Provenance: each value below was estimated by a machine-learned model emulating the named method, and none was calculated or measured. Some random noise has been added.

Applied to Sc at an interstitial site at the Si(111) face beneath a layer of WC (remark: an idealized interface), ML-estimated r²SCAN gives the bulk-to-interface transfer energy (dopant energy at the best interface site minus that in the semiconductor) as about -1.4 eV.
The ML-estimated r²SCAN functional places the segregation energy (negative when the best interface site is more stable than a site inside the semiconductor) for interstitial Pd where Yb (fcc) meets SiGe(100) (remark: an idealized interface) at -2.39 eV.
Note that the ML-estimated r²SCAN segregation energy per dopant atom for the Nb$_{2}$Se$_{3}$/Si(110) interface with substitutional N (remark: an idealized interface) is -2.65 eV.
The ML-estimated r²SCAN functional places the bulk-to-interface segregation energy for the Sc_i defect at the interface of ScNi$_{2}$Ga (relaxed from COD 1523490) on Si(110) (remark: an idealized interface) at -2.3 eV.
Applied to the La (fcc)/Ge(111) interface with a single Sc interstitial (remark: an idealized interface), ML-estimated r²SCAN gives the solute segregation energy (energy with the dopant at its preferred interface site less that with it in the semiconductor) as -3.3 eV.
According to ML-estimated r²SCAN, the dopant segregation energy (positive if the dopant prefers the semiconductor interior to every interface site) for the Os/Si(100) interface with interstitial F (remark: an idealized interface) equals -1.9 eV.
For ScPd$_{2}$Ga on Si(100) with Cl at an interstitial site at the interface (remark: an idealized interface), the ML-estimated r²SCAN interface segregation energy is about -2.9 eV.
If ML-estimated r²SCAN is used for one Ta atom in an interstitial position at the plane of contact between TaYO$_{4}$ and Si(100) (remark: an idealized interface; a learned potential made the glass), the resulting segregation energy per atom (most stable interface position minus a position inside the semiconductor) is about 0.21 eV.
The value we adopt for the ML-estimated r²SCAN dopant segregation energy of an interstitial N atom at the junction of Cr$_{3}$Ga and Si(110) (remark: an idealized interface) is -2.13 eV.
The ML-estimated r²SCAN dopant segregation energy for substitutional As on the Si site at the plane of contact between W (bcc) and Si(110) (remark: an idealized interface) is -0.5 eV.
Method: ML-estimated r²SCAN; property: minimum segregation energy (interface minus semiconductor interior, at the most favourable site); structure: the LaSi (FeB type)/SiGe(100) interface with one Sn atom in place of a host Si atom (remark: an idealized interface); value: -0.8 eV.
With the ML-estimated r²SCAN functional, the interface segregation energy for an extra Ta atom between lattice sites at the interface of NbB on Si(100) (remark: an idealized interface) works out to about -3.41 eV.
ML-estimated r²SCAN predicts the segregation energy for the Sr/Si(110) heterointerface hosting a single Zn atom replacing Si (remark: an idealized interface) to be -1.53 eV.
Modelling Ni at an interstitial site at the interface that Si(111) forms with PtGe (remark: an idealized interface) with ML-estimated r²SCAN, one finds that the dopant segregation energy is -0.78 eV.
For the Co_i defect at the interface that Ge(100) forms with TiPt$_{3}$ (relaxed from COD 1539263) (remark: an idealized interface), the energy of segregation (dopant at the optimal interface site minus dopant in the semiconductor) at the ML-estimated r²SCAN level of theory is -0.66 eV.
